# Predictions of a model fitted to DFT for known or invented materials (not first-principles results)

With ML-r2SCAN, we obtain for a (102) slab of AuPt₇Ni₅ZrHf₂ (P4/mmm) a surface energy per unit area of 2.15 J/m2.

With ML-r²SCAN+rVV10, we obtain for the (10-12) surface of NbTc2Te4 (P63/mcm) a surface energy per unit area of 0.54 J/m2.

Calculations on a (312) slab of Pd₂B (I4/mcm) with ML-RPBE yield a surface energy per unit area of 1.18 J/m2.

With ML-r2SCAN, we obtain for the (111) surface of Fe2AlAg2 (C2/m) a surface energy per unit area of 1.39 J/m2.